Calculated results with some random noise added

approximate HSE06 run on monoclinic ZrO2, Ge_Zr-Mg_Zr pair (remark: the host may rearrange around Ge_Zr–Mg_Zr(0)) finished: thermodynamic 0/-2 level above the valence band = 1.67 eV
approximate HSE06 run on monoclinic HfO2, S_O substitution paired with a Si atom occupying a Hf site (remark: some electrons of S_O–Si_Hf(-2) may be the host's own; some electrons of Si_Hf(-2) may be the host's own; a level of S_O–Si_Hf may be missing) finished: binding energy when E_F lies at the conduction band's bottom = 0.78 eV
approximate HSE06 run on 4H-SiC, As substituting for Si paired with Si on the C sublattice at nearest-neighbour distance (remark: As_Si–Si_C(+1) can rearrange into a lower defect; As_Si–Si_C can rearrange into a lower defect) finished: complex binding energy, As_Si(+1) + Si_C(0) → As_Si–Si_C(+1) = 0.22 eV
approximate HSE06 run on wurtzite ZnO, hydrogen interstitial beside indium substituting for zinc finished: neutral binding energy = -0.54 eV
approximate HSE06 run on α-quartz SiO2 (space group P3221), nearest-neighbour pair of H at an interstitial site and the Hf-on-Si substitution finished: binding energy associated with Hf_Si(0) + H_i(-1) → Hf_Si–H_i(-1) = 1.21 eV
approximate HSE06 run on corundum (Al2O3), nearest-neighbor pair of Y at an Al site and a Ti atom occupying an Al site finished: equilibrium binding energy at mid-gap = -0.18 eV
approximate HSE06 run on rutile SnO2, Ta_Sn-V_Sn pair (remark: Ta_Sn–v_Sn can rearrange into a lower defect; v_Sn can rearrange into a lower defect) finished: fixed-charge binding energy (q = -2) = 3.03 eV
approximate r2SCAN run on La2O3 (space group P-3m1), interstitial carbon diffusion, hexagonal, charge -2 finished: migration enthalpy (within the (0 0 1) plane) = 1.59 eV
approximate HSE06 run on Hf0.5Zr0.5O2 in hafnia's polar orthorhombic form, with Hf and Zr in alternate (001) planes, complex of Sr substituting for Hf and W at a site normally held by Hf at nearest-neighbour separation finished: fixed-charge binding energy for Sr_Hf(-2) + W_Hf(+1) → Sr_Hf–W_Hf(-1) = 0.04 eV
approximate r2SCAN run on SiGe, Zn(i) [+2], ordered zinc-blende finished: kinetic barrier to long-range diffusion (in all three dimensions) = 0.58 eV
approximate HSE06 run on cubic Sc2O3 (space group Ia-3), Zr at a Sc site paired with interstitial H finished: binding energy evaluated at mid-gap = -0.2 eV
approximate HSE06 run on diamond cubic Si (space group Fd-3m), Ge_Si substitutional defect in the first coordination shell of one C atom in an interstitial position finished: fixed-charge binding energy (q = +1) = -0.31 eV
approximate HSE06 run on bixbyite In2O3 (space group Ia-3), Zr on In's site next to a vacancy of O finished: binding energy of the pair in charge state +1 = -0.49 eV
approximate HSE06 run on 2H-MoS2, V_Mo-H_i pair finished: ε(0/-1) above the valence band maximum = 1.06 eV
approximate HSE06 run on diamond-cubic Ge (space group Fd-3m), nearest-neighbor pair of an O interstitial and a H_i interstitial finished: charge-neutral pair binding energy = 0.68 eV
approximate HSE06 run on wurtzite GaN, complex of the Ca_Ga substitutional defect and P substituting for N at nearest-neighbour separation (remark: Ca_Ga–P_N can rearrange into a lower defect) finished: binding energy (positive if they attract) (Ca_Ga(0) + P_N(0) → Ca_Ga–P_N(0)) = 0.14 eV
approximate r2SCAN run on Cu (space group Fm-3m), interstitial B diffusion, fcc finished: migration barrier (in all three dimensions) = 0.89 eV
approximate HSE06 run on wurtzite AlN, Ca_Al substitution next to Li substituting for Al finished: binding energy (positive if they attract) (Ca_Al(-1) + Li_Al(-1) → Ca_Al–Li_Al(-2)) = -0.02 eV
approximate HSE06 run on β-Ga2O3 (space group C2/m), Fe_Ga-Mg_Ga complex finished: binding energy in the neutral charge state = 0.89 eV
approximate r2SCAN run on Ag, Cr_Ag bound to a nearest-neighbour Ag vacancy, fcc finished: activation energy for migration (in all three dimensions) = 0.86 eV
approximate HSE06 run on zinc-blende AlAs (space group F-43m), vacancy of Al next to a vacancy of As finished: charge transition level (0/-2) below the conduction band minimum = 1.06 eV
approximate HSE06 run on h-BN (space group P63/mmc), extra, interstitial H atom beside a Be atom occupying a B site finished: complex binding energy, Be_B(-1) + H_i(+1) → Be_B–H_i(0) = 1.95 eV
approximate r2SCAN run on C (space group Fd-3m), Si migration by the vacancy mechanism, diamond-cubic, on C's site, paired with a vacancy of C, charge -2 finished: kinetic barrier to long-range diffusion (in all three dimensions) = 7.47 eV
approximate r2SCAN run on Ti (space group P63/mmc), H interstitial, hcp finished: activation energy for migration (in all three dimensions) = 0.57 eV
approximate r2SCAN run on ZnSe (space group F-43m), migration of interstitial indium, zinc-blende, charge +1 finished: hopping barrier for long-range diffusion (in all three dimensions) = 0.26 eV
approximate r2SCAN run on Ni (space group Fm-3m), Mg_Ni with a neighbouring V_Ni, fcc finished: migration barrier (in all three dimensions) = 1.19 eV
approximate HSE06 run on zinc-blende GaAs, As_Ga-Be_Ga pair finished: energy of the 0/-1 transition above the valence band top = 1.45 eV
approximate HSE06 run on zinc-blende InP, single Se atom replacing P and Be occupying one In site on neighbouring sites finished: neutral complex dissociation energy = 1.06 eV
approximate r2SCAN run on CaF2, N in interstitial configuration in the -1 charge state, fluorite-type, unpaired electrons: 2 finished: rate-limiting migration barrier (in all three dimensions) = 0.19 eV
approximate HSE06 run on β-Si3N4, nearest-neighbour configuration of the C-on-Si substitution and the O-on-N substitution (remark: the host may rearrange around O_N(-1)) finished: binding energy (attraction positive) for C_Si(0) + O_N(-1) → C_Si–O_N(-1) = 2.23 eV
approximate r2SCAN run on TiO2 (space group P42/mnm), Be migration by the interstitial mechanism, rutile, charge +2 finished: migration energy (along [0 0 1]) = 0.82 eV
approximate r2SCAN run on Y2O3 (space group Ia-3), -2 state of vacancy-assisted Hf on Y sites (with V_Y), bixbyite finished: migration barrier (in all three dimensions) = 3.49 eV